# Surrogate-model predictions for real and hypothetical materials

crystal; space group; theory; remark; result
interface of Ga0.4375In0.5625As with GaAs, (001) orientation, at the in-plane lattice constant of In0.625Al0.375As; -; ML-HSE06 + SOC; this method failed a lab check; hole barrier from the first layer into the second -0.18 eV
a-Ge–As–Se (39 at.% Ge, 28 at.% As and 33 at.% Se); -; ML-r²SCAN+rVV10; a learned potential made the glass; density 4.80 g/cm³
ScSb24As7S48; Cm; ML-r²SCAN and HSE06; -; static permittivity 42.8
α-FeSi2 on top of Ga2AsSb(001); -; ML-DFT-r2SCAN; -; interface energy 1.73 J/m²